{"compound": "Sr12Gd3Be2Ge6", "space_group": "C2/m", "method": "ML-DFT (r2SCAN)", "elastic shear modulus [GPa]": 19}
{"compound": "K2NiF4", "space_group": "C2/m, monoclinic", "system": "at 300 K", "method": "ML-DFT (r2SCAN)", "lattice thermal conductivity κ_l in the absence of isotopic disorder [W/(m K)]": 2.2}
{"compound": "amorphous B67N17Si16 at 2.651 g/cm³", "method": "ML-r2SCAN+rVV10", "remark": "a learned potential made the glass", "Young's modulus E [GPa]": 291}
{"compound": "Ba4Sc6ZnO14", "space_group": "Pnnm", "method": "ML-DFT (r2SCAN)", "bulk modulus [GPa]": 132}
{"compound": "Al3In3Ga8BiRhO24", "space_group": "Pc, monoclinic", "method": "ML-DFT (r2SCAN)", "bulk modulus [GPa]": 186}
{"compound": "AlRuO4", "space_group": "I4_1md, tetragonal", "system": "(110) surface", "method": "ML-DFT (r2SCAN)", "surface formation energy [J/m2]": 1.3}
{"compound": "AlAs0.125P0.875/Al0.25Ga0.75P on Al0.5Ga0.5P(001)", "method": "ML-HSE06+SOC", "remark": "this method failed a lab check", "conduction-band offset (Al0.25Ga0.75P minus AlAs0.125P0.875) [eV]": 0.5}
{"compound": "P", "space_group": "Cmce, orthorhombic", "system": "dilute solid solution of tin", "method": "ML-r2SCAN+rVV10", "enthalpy of solution from the pure element [eV]": 0.9}
{"compound": "In0.6875Al0.25Ga0.0625As–In0.125Al0.875As0.125P0.0625Sb0.8125 heterointerface on InAs(001)", "method": "ML-HSE06+SOC", "remark": "this method failed a lab check", "valence-band offset (In0.6875Al0.25Ga0.0625As minus In0.125Al0.875As0.125P0.0625Sb0.8125) [eV]": -0.2}
{"compound": "ZrAgAl", "space_group": "Pnma, orthorhombic", "system": "(001) surface", "method": "ML-DFT (r2SCAN)", "E_ad of O using r²SCAN [eV]": -2.2}
{"compound": "amorphous Ga44Ge9Se40S7", "method": "ML-r2SCAN+D3", "remark": "a learned potential made the glass", "predicted bandgap without tail states [eV]": 1.9}
{"compound": "SrAl2Se4", "space_group": "Fddd, orthorhombic", "system": "N dopant on a Se site (N(Se)), in the growth that favours it most", "method": "ML-r2SCAN with HSE06 band edges", "remark": "further charges may be stable", "defect formation energy with E_F halfway between the VBM and CBM [eV]": 1.9}
{"compound": "Rh3FeO8", "space_group": "R-3", "method": "ML-DFT (r2SCAN)", "bulk modulus [GPa]": 222}
{"compound": "LuCdAsSe", "space_group": "Pnma", "method": "ML-r2SCAN+rVV10", "m_h* [m0]": 0.4}
{"compound": "amorphous Al73Ge21Si6 oxide", "method": "ML-r2SCAN+rVV10", "remark": "a learned potential made the glass", "Young's modulus E [GPa]": 137}
{"compound": "NaCu2PSe4", "space_group": "I-42m", "system": "F on Se's site", "method": "ML-hybrid DFT (HSE06)", "remark": "further charges may be stable", "acceptor ionization energy (0/-) [eV]": 0.7}